ML-r2SCAN+rVV10 predicts that F and O on each other's sites in monoclinic Zr6O10N10F2 in P21/c (charge: 0) has a formation energy of a pair of neighbouring anti-site defects of 0.57 eV.
ML-r²SCAN gives triclinic ytterbium oxyselenide in P1 (remark: without LO-TO splitting) a highest-frequency Γ mode without LO–TO splitting of 497 cm^-1.